# Machine-learning estimates for possibly hypothetical materials (not calculations)

Calculations on a (112̄0)-oriented hexagonal Sc₃IrMg₃Ge₂ surface [P6̄2m, No. 189] with ML-DFT (r2SCAN) yield a WF of 3.10 eV.
Calculations on orthorhombic TaAuSi [Pnma, No. 62] with ML-DFT (r2SCAN) yield a compression modulus of 196 GPa.
With ML-r²SCAN+rVV10, we obtain for monoclinic C₈H₂₀I₄N₂Pb [P2₁/c, No. 14] a conduction-band effective mass of 0.45 m_e.
Calculations on ScRh₃(110) on BaHCl(001) with ML-r²SCAN+rVV10 with HSE06 band edges (remark: this method failed a lab check) yield a Schottky barrier height for electrons of 1.61 eV.